Surrogate-model predictions

crystal  functional  remark  interfacial work of separation [J/m^2]
PtSn (10-10)/Pt2Si (112) junction  surrogate r²SCAN+rVV10  -  2.43
NdS (100)/SrAs (10-10) junction  surrogate r²SCAN+rVV10  this method failed a lab check: work of separation  0.92
Pd7Se4 (010)/PbSb2O6 (10-11) junction  surrogate r²SCAN+rVV10  this method failed a lab check: work of separation  1.06
P63/mmc Ru(10-10) on I-42m Cu2WS4(001)  surrogate r²SCAN+rVV10  this method failed a lab check: work of separation  1.96
WB (001)/LaN (100) junction  surrogate r²SCAN+rVV10  this method failed a lab check: work of separation  1.56
P63/mmc GaS(0001) on Fm-3m SnF3(111)  surrogate r²SCAN+rVV10  -  0.15
Ni3Si (111)/Sr (10-10) junction  surrogate r²SCAN+rVV10  -  2.28
YCuS2 (001)/NaInS2 (10-11) junction  surrogate r²SCAN+rVV10  -  0.54